Surrogate-model predictions

Within surrogate r2SCAN+rVV10, trigonal PtSe₂(0001) on rhombohedral Bi₂GeTe₄(0001) (remark: this method failed a lab check: work of separation) is found to have a separation work of 0.29 J/m².
tetragonal BaTiO₃(110) on hexagonal BeO(101̄0) was studied in surrogate r2SCAN+rVV10, where its separation work equals 1.43 J/m².
P63/mmc Nd(0001) on Fm-3m NaF(100) was studied in surrogate r2SCAN+rVV10 (remark: this method failed a lab check: work of separation), where its separation work equals 0.48 J/m².
Within surrogate r2SCAN+rVV10, cubic LuRh₂(111) on rock-salt PaN(111) is found to have a separation work of 5.19 J/m².
Within surrogate r2SCAN+rVV10, Fm-3m PbS(100) on Fd-3m CoAl2O4(100) is found to have a separation work of 1.37 J/m².
Within surrogate r2SCAN+rVV10, orthorhombic TaNi₃(001) on orthorhombic RuB₂(110) is found to have a separation work of 4.46 J/m².
hexagonal Co(101̄1) on bcc V(110) was studied in surrogate r2SCAN+rVV10, where its separation work equals 5.67 J/m².
Within surrogate r2SCAN+rVV10, Im-3m V(100) on F-43m TiNiSn(110) (remark: this method failed a lab check: work of separation) is found to have a separation work of 3.57 J/m².
fcc Pt(100) on hexagonal FeSn(0001) was studied in surrogate r2SCAN+rVV10, where its separation work equals 4.7 J/m².
Within surrogate r2SCAN+rVV10, orthorhombic LaRh(010) on hexagonal TaS₂(0001) is found to have a separation work of 1.94 J/m².
Cmc21 WP2(021) on Cmcm CaPtO3(010) was studied in surrogate r2SCAN+rVV10 (remark: this method failed a lab check: work of separation), where its separation work equals 2.77 J/m².
Within surrogate r2SCAN+rVV10, orthorhombic Cr₃C₂(001) on MoSi2-type TaNi₂(112) is found to have a separation work of 4.65 J/m².
Within surrogate r2SCAN+rVV10, cubic RbGeI₃(100) on orthorhombic CaZrO₃(010) is found to have a separation work of 0.65 J/m².
Within surrogate r2SCAN+rVV10, hexagonal Cd(0001) on rhombohedral KDyS₂(101̄4) (remark: this method failed a lab check: work of separation) is found to have a separation work of 0.56 J/m².
fcc Cu(111) on B2 VTc(111) was studied in surrogate r2SCAN+rVV10, where its separation work equals 3.76 J/m².
body-centered tetragonal In(101) on tetragonal MoSi₂(110) was studied in surrogate r2SCAN+rVV10, where its separation work equals 1.72 J/m².
tetragonal PdHg(101) on monoclinic InNbO₄(010) was studied in surrogate r2SCAN+rVV10 (remark: this method failed a lab check: work of separation), where its separation work equals 0.83 J/m².
orthorhombic AlGaN₂(010) [wurtzite (10-10)] on tetragonal Ba₂OTe(001) was studied in surrogate r2SCAN+rVV10, where its separation work equals 1.23 J/m².
rhombohedral FeBO₃(101̄4) on α-Cr₂O₃(101̄1) was studied in surrogate r2SCAN+rVV10, where its separation work equals 1.25 J/m².
Within surrogate r2SCAN+rVV10, pyrochlore Bi₂Ir₂O₇(100) on tetragonal TeO₂(100) (remark: this method failed a lab check: work of separation) is found to have a separation work of 0.78 J/m².
Within surrogate r2SCAN+rVV10, tetragonal Nb₅Si₃(100) on tetragonal WB(001) is found to have a separation work of 4.1 J/m².
Within surrogate r2SCAN+rVV10, orthorhombic PtSi(101) on rhombohedral InSe(0001) (remark: this method failed a lab check: work of separation) is found to have a separation work of 0.49 J/m².
delafossite PtCoO₂(0001) on hexagonal HfB₂(0001) was studied in surrogate r2SCAN+rVV10, where its separation work equals 7.43 J/m².
Within surrogate r2SCAN+rVV10, AuCu3-type TmIn₃(100) on monoclinic Zn₂V₂O₇(021) (remark: this method failed a lab check: work of separation) is found to have a separation work of 1.91 J/m².